Machine-learning estimates, not calculations

Q: What does surrogate r2SCAN+rVV10 give for YB2(10-10) on a ZrNi3(0001) substrate?
A: The work of separation per unit area is 4.58 J/m2.

Task: estimate the surrogate r2SCAN+rVV10 result for HfS2(0001) on an InSiTe3(0001) substrate.
Answer: work of separation per unit area 0.26 J/m2

Q: What does surrogate r2SCAN+rVV10 give for Zr9S2(101) on a NbPd3(101) substrate?
A: The work of separation per unit area is 4.11 J/m2.

Q: What does surrogate r2SCAN+rVV10 give for CuS2(110) on a Ti2GaN(0001) substrate?
A: The work of separation per unit area is 4.9 J/m2.